# A fitted model's guesses for known or invented materials (not first-principles results)

## Ta-Ba-Ti-O glass (cation ratio Ta:Ba:Ti = 48:32:20)
ML-r²SCAN results
remark: a learned potential made the glass
static k value: 16.6

## Zn-Sc-O glass (cation ratio Zn:Sc = 75:25)
ML-r²SCAN results
remark: a learned potential made the glass
static k value: 14.6